Estimates, from a fitted model

# ML-estimated atomic volume [Å^3]; ML-estimated characteristic Debye temperature [K]; ML-estimated polycrystalline bulk modulus [GPa]
TbScGe2O7 12.88 464 150
lutetium copper sulfide Lu2Cu2S5 20.0 261 74
gallium tin oxide Ga2SnO4 14.28 326 60
rubidium sodium zirconium oxide Rb2Na14Zr3O14 14.95 425 58
Zr-Ta compound Zr2Ta 21.4 163 110
Si9Pd25 14.03 317 180
lutetium cadmium oxide Lu2CdO4 14.12 333 150
CaGa0.9Nd0.1Ge 22.7 293 55
zirconium aluminum carbide Zr5Al3C 18.54 391 120
LiGe2H3O6 10.51 413 44
SrTi0.06Nb1.94As2 21.3 269 80
SbTlMoO6 15.25 277 66
Ta-Co compound Ta4Co 16.63 251 200
La-Ga-Sn compound LaGaSn 26.2 313 66
KSb2RhS7 23.9 217 26
Ti16Al3S2O21 11.01 629 180